Surrogate-model predictions.

Calculations on BiSbS$_{4}$ (space group P2$_{1}$/c, No. 14) (at 300 K) with ML-DFT-r2SCAN yield a phonon thermal conductivity of the isotopically pure crystal of 1.2 W/(m·K). Calculations on the Hf-Pt-Pd compound Hf$_{2}$Pt$_{9}$Pd (space group Pnnm, No. 58) with ML-DFT-r2SCAN yield an estimated energy band gap of 0.0 eV.